Estimates, from a fitted model

# ML-estimated thermal conductivity [W m⁻¹ K⁻¹]; ML-estimated rigidity [GPa]
Gd2.97Pb0.03Fe5O12: 4.43 70
Mn3Tl2S2 [#166]: 2.67 19.9
CsAlSi2S6: 1.17 12.7
Sb0.86V0.14Se2 [#194]: 0.82 13.0
Zn0.96Fe0.04Se [#186]: 6.5 26.8
Er2Te4Zn: 1.17 20.0
Cs9K15Sb2S17: 0.59 7.7
RbSe: 0.84 7.4